# Surrogate-model predictions for possibly hypothetical materials (not first-principles results)

Calculations on a film of monoclinic Ta2O5(100) on cubic Si(110), lattice match 2 with ML-r2SCAN+rVV10 (remark: this method failed a lab check) yield an interfacial work of separation of 1.25 J/m2.
With ML-r2SCAN+rVV10, we obtain for a film of orthorhombic PtSi(011) on cubic GaAs(110) (remark: this method failed a lab check) an interfacial work of separation of 1.34 J/m2.
Calculations on a film of orthorhombic Ag3Sn(100) on trigonal SnS2(0001) with ML-r2SCAN+rVV10 (remark: this method failed a lab check) yield an interfacial work of separation of 0.53 J/m2.
Calculations on a film of orthorhombic ZnAs(100) on cubic SrSe(100) with ML-r2SCAN+rVV10 (remark: this method failed a lab check) yield an interfacial work of separation of 0.41 J/m2.
With ML-r2SCAN+rVV10, we obtain for a film of cubic SrPd2(111) on cubic Si(111), lattice match 2 (remark: this method failed a lab check) an interfacial work of separation of 2.54 J/m2.
With ML-r2SCAN+rVV10, we obtain for a film of rhombohedral Ga7Te10(01-12) on CaFe2O4-type SrY2O4(001) (remark: this method failed a lab check) an interfacial work of separation of 0.76 J/m2.
With ML-r2SCAN+rVV10, we obtain for a film of hexagonal C(0001) on rhombohedral GeSb2Te4(0001) (remark: this method failed a lab check) an interfacial work of separation of 0.28 J/m2.
Calculations on a film of hexagonal SrPd5(10-10) on tetragonal InGaAs2(001) [zincblende (100)] with ML-r2SCAN+rVV10 (remark: this method failed a lab check) yield an interfacial work of separation of 2.46 J/m2.
Calculations on a film of face-centered cubic Au(100) on cubic LuRh2(100) with ML-r2SCAN+rVV10 (remark: this method failed a lab check) yield an interfacial work of separation of 3.39 J/m2.
With ML-r2SCAN+rVV10, we obtain for a film of NaCl-type PaN(110) on hexagonal Pd2B(10-10) (remark: this method failed a lab check) an interfacial work of separation of 3.22 J/m2.
Calculations on a film of cubic YSb(100) on fcc Ni(110) with ML-r2SCAN+rVV10 (remark: this method failed a lab check) yield an interfacial work of separation of 2.46 J/m2.
With ML-r2SCAN+rVV10, we obtain for a film of cubic RbI(110) on trigonal BaSb2O6(10-11) (remark: this method failed a lab check) an interfacial work of separation of 0.50 J/m2.
Calculations on a film of tetragonal NbTe4(100) on cubic Fe(100) with ML-r2SCAN+rVV10 (remark: this method failed a lab check) yield an interfacial work of separation of 1.74 J/m2.
With ML-r2SCAN+rVV10, we obtain for Pmn21 Cu2HgSiS4(110) on Pm-3m PrB6(111) (remark: this method failed a lab check) an interfacial work of separation of 0.70 J/m2.
Calculations on a film of tetragonal ThOS(001) on hexagonal WSe2(0001), lattice match 2 with ML-r2SCAN+rVV10 (remark: this method failed a lab check) yield an interfacial work of separation of 0.31 J/m2.
Calculations on a film of tetragonal NbAs(001) on tetragonal GeO2(100), lattice match 2 with ML-r2SCAN+rVV10 (remark: this method failed a lab check) yield an interfacial work of separation of 3.63 J/m2.